La3 Mg7 Sn4 [C2/m, no. 12] by ML-r2SCAN+rVV10 -> reflectivity at the bottom of the spectral dip 50.6 %
Ca1 Rh2 Sc1 Si2 [P-3m1, no. 164] by ML-DFT-r2SCAN -> reflectivity at the bottom of the spectral dip 42.4 %